Estimates for ideal, clean interfaces

With estimated r2SCAN+rVV10, we obtain for Hf2Ge(211)/BaNbO3(100) an ideal work of separation of 2.05 J/m^2. Calculations on Fe2B(101)/Mo3Ge(100) with estimated r2SCAN+rVV10 yield an ideal work of separation of 3.89 J/m^2. With estimated r2SCAN+rVV10, we obtain for P63/mmc Ti3SiC2(0001) on Pmn21 WTe2(001) an ideal work of separation of 2.16 J/m^2. With estimated r2SCAN+rVV10, we obtain for P4132 Nb3Al2C(110) on Fm-3m Ag(110) an ideal work of separation of 2.66 J/m^2. Calculations on LuMg(100)/YF3(010) with estimated r2SCAN+rVV10 (remark: this method failed a lab check: work of separation) yield an ideal work of separation of 1.02 J/m^2. Calculations on Hf2N2S(0001)/Ca2Pt3O8(0001) with estimated r2SCAN+rVV10 yield an ideal work of separation of 0.55 J/m^2. With estimated r2SCAN+rVV10, we obtain for P-6m2 NbN(10-11) on C2/m TaSb2(20-1) an ideal work of separation of 2.6 J/m^2. With estimated r2SCAN+rVV10, we obtain for P6/mmm BaAg5(0001) on I4/mmm TiAl3(101) an ideal work of separation of 2.33 J/m^2. With estimated r2SCAN+rVV10, we obtain for V(110)/rutile-type GeO2(100) (remark: this method failed a lab check: a work of adhesion's change between two substrates) an ideal work of separation of 4.97 J/m^2. Calculations on ZrGe(001)/VN(100) with estimated r2SCAN+rVV10 yield an ideal work of separation of 1.69 J/m^2. Calculations on Pt(100)/Pd3Te2(010) with estimated r2SCAN+rVV10 yield an ideal work of separation of 3.1 J/m^2. With estimated r2SCAN+rVV10, we obtain for Zn(10-10)/cubic ZnS(110) (remark: this method failed a lab check: work of separation) an ideal work of separation of 0.48 J/m^2. With estimated r2SCAN+rVV10, we obtain for CuSe2(101)/TiC(100) an ideal work of separation of 0.94 J/m^2. Calculations on ZrTe3(001)/cubic La2O3(110) with estimated r2SCAN+rVV10 (remark: this method failed a lab check: work of separation) yield an ideal work of separation of 0.63 J/m^2. Calculations on NbSi2(0001)/Ag(111) with estimated r2SCAN+rVV10 yield an ideal work of separation of 2.41 J/m^2. Calculations on Ni(001)/LaGaO3(120) with estimated r2SCAN+rVV10 (remark: this method failed a lab check: a work of adhesion's change between two substrates) yield an ideal work of separation of 1.81 J/m^2.